At the ML-DFT-r2SCAN level, CrSi₃ (space group Pnma) shows a reflectance at 550 nm of 49.5 %. According to ML-DFT-r2SCAN, C₄CaMg₃O₁₂ (space group P6̄) has an effective mass of electrons along the crystallographic c axis of 2.02 m₀. At the ML-DFT-r2SCAN level, Mg₁₅Nd₂Pd₆ScSn₁₂ (space group P1) shows an ε2 at 1.25 eV excluding the intraband (Drude) term of 26.7. At the ML-DFT-r2SCAN level, a neutral chromium vacancy defect in Cr₂P₃ (space group Cmcm) (chromium-rich environment) shows a change in net magnetisation of 2.22 μ_B.